Estimates, from a fitted model

# ML-estimated band gap [eV]; ML-estimated melting point [kelvin]; ML-estimated highest phonon frequency [cm⁻¹]
HO14Si2Ta7: 1.83, 2000, 1229
Ba0.03Ca0.97Ga4O7 [C2/c]: 4.84, 1900, 821
NdCd3P3: 0.81, 1300, 292
Cs2Lu2O9P2: 6.55, 1700, 1097
Zr0.92Si0.08S3: 2.02, 1400, 585
Br2CuH12O14: 3.10, 420, 2956
cubic As2F3Zn4 [Pa-3, no. 205]: 1.92, 1100, 350
Sr1.98Ca0.02InSbO6: 4.01, 2200, 772
Cd0.7Mn0.3Te: 1.92, 1200, 179
Zn0.44S0.55Ga0.56P0.45: 2.50, 1600, 399
KHoBe3Se5: 2.58, 1600, 504
Ba0.15Sr0.85TaNO2: 2.14, 2000, 775
BaO5Pr2Zn: 4.42, 1900, 623
cubic AgH [Fm-3m, no. 225]: 2.00, 710, 984
Cs4ZnBr6: 5.59, 820, 172
AlGaS4Zn: 3.91, 1500, 435